Neither calculated nor measured, every value below is a machine-learned model's estimate of what the named method would find. Some random noise has been added.

For a system consisting of TiAl(101) on NiSi2(111) with P at 2/3 monolayer coverage trapped beneath the film (remark: not checked against measurements), the estimated r2SCAN relaxed adhesion energy (work per area to split the interface, minimized over which surface keeps the impurity) is about 1.1 J m⁻².
Here the relaxed separation work (lower of the values for leaving the impurity on the film or on the substrate) for Ga(010) on WSi2(001) with 6.5 atoms of H per square nanometre trapped beneath the film (remark: not checked against measurements) is given by estimated r2SCAN as 1.8 J m⁻².
When a film of K(110) on LaB6(111) with Cl at a dose of 6.7e14 cm^-2 at the interface (remark: this method has passed no lab check, and failed one on pairs that react) is treated with estimated r2SCAN+rVV10, the work of separation is 0.91 J m⁻².
Within the estimated r2SCAN approximation, the work of adhesion (energy per area to part the interface into relaxed surfaces, leaving the impurity where the energy is lower) for Tl(0001)/β-gallia-type Ga2O3(100) with Mg at 0.86 monolayer coverage between film and substrate (remark: not checked against measurements) takes the value 0.71 J m⁻².
As for an interface holding 9.3 atoms/nm² of H between Ga(010) and VN(110) (remark: not checked against measurements), the film-substrate work of separation (including relaxation, with the impurity remaining on the surface where it is more stable) with estimated r2SCAN comes out at about 0.66 J m⁻².
Going by estimated r2SCAN, the relaxed work of separation (impurity left on the energetically preferred surface) for Ti-ended TiB2(0001) covered first with S impurities at 1.4e15 cm⁻² and then with Al(001) (remark: not checked against measurements) should be 1.2 J m⁻².
The predicted relaxed film-substrate work of separation for YB6(111) coated with Bi(0001), with an amount of B equivalent to 1.29 ML at the boundary (remark: this method has passed no lab check, and failed one on pairs that react), using estimated r2SCAN+rVV10, is 0.5 J m⁻².
Note on Rh(111) on baddeleyite-type ZrO2(-111) with S impurities at 9.0e14 cm⁻² trapped beneath the film (remark: this method failed a lab check: a work of adhesion's change between two substrates): work of separation with estimated r2SCAN+rVV10 is 0.6 J m⁻².
Here the relaxed work of separation (cost per unit area of detaching the film, with the impurity on the more favourable face) for the Bi(0001)/Ta-ended Ta2AlC(0001) junction incorporating Cr at a coverage of 1.71 ML (remark: not checked against measurements) is given by estimated r2SCAN as 2.4 J m⁻².
